| Crystal | Space group | System | Method | Swap energy ΔE_swap for two nearby atoms [eV] |
|---|---|---|---|---|
| monoclinic Ca₂Ru₂Si | C2/c, #15 | Ru and Si on each other's sites, charge: 0 | ML-DFT-r2SCAN | 1.63 |